Properties predicted by machine learning.

| Crystal | Space group | Theory | Remark | Estimated band gap [eV] |
|---|---|---|---|---|
| BeHgCdZnTe4 | #82 | ML-HSE06+D3 | - | 1.80 |
| Sr2AuSbO6 | #12 | ML-DFT-HSE06 | - | 3.15 |
| Gd15MgCu16O48 | R3 | ML-DFT-HSE06 | - | 1.29 |
| Sc4Ge4PO2Cl27 | #6 | ML-GW (G0W0@HSE06) | - | 6.30 |
| CsAtCl2 | #166 | ML-DFT-HSE06 | - | 3.08 |
| In3BiTe | #11 | ML-DFT-HSE06 | - | 0.00 |
| Cu2Mo2Te5 | P-3 | ML-DFT-HSE06 | - | 0.00 |
| PdCuPtAl | #216 | ML-DFT-HSE06 | - | 0.00 |
| InTa3O9 | #62 | ML-DFT-HSE06 | - | 3.94 |
| ScCoAl3O7 | #4 | ML-DFT-HSE06 | - | 4.39 |
| CaMgSi2S6 | #125 | ML-DFT-HSE06 | - | 3.75 |
| (H3O)CdCl3 | Pnma | ML-DFT-HSE06 | - | 4.99 |
| Mg3Hg8Zn4GeTe16 | #82 | ML-G0W0 with spin-orbit coupling | - | 0.50 |
| Pr2CdTeO6 | P21 | ML-G0W0 with spin-orbit coupling | 4f levels left out | 3.82 |
| CsMg3Cu7Si4Se12S4 | P1 | ML-GW (G0W0@r²SCAN) | - | 2.14 |
| Ni6Pd5O15 | #5 | ML-DFT-HSE06 | - | 1.47 |
| K4Ta3UO12 | Im-3m | ML-DFT-HSE06 | - | 3.30 |
| CoVAsO6 | P-31c | ML-DFT-HSE06 | - | 2.36 |
| Zn2HfSnN4 | #31 | ML-DFT-HSE06 | - | 2.56 |
| TlAg2RhF6 | #148 | ML-DFT-HSE06 | - | 3.47 |
| Cs4BrCl | C2/c | ML-DFT-HSE06 | - | 0.00 |
| Y3GaO6 | #206 | ML-DFT-HSE06 | - | 3.53 |
| N32H18F4 | #2 | ML-DFT-HSE06 | - | 4.56 |
| HgGe2I4 | P321 | ML-DFT-HSE06 | - | 2.10 |
| AgCeVO5 | #15 | ML-DFT-HSE06 | - | 3.01 |
| Al7BAs8 | #156 | ML-DD-RSH-CAM | - | 1.84 |
| Mn3NbI7 | #186 | ML-HSE06+D3 | - | 1.81 |
| ordered Na0.5Li0.5Sr3AsO6 | #167 | ML-DFT-HSE06 | - | 4.55 |
| KTi5Te8 | #12 | ML-DFT-HSE06 | - | 0.25 |
| Sr5Co2O4 | #130 | ML-DFT-HSE06 | - | 1.95 |
| CuRb3Sb2Te2 | #5 | ML-DFT-HSE06 | - | 1.44 |
| AcCN | #12 | ML-DFT-HSE06 | - | 1.15 |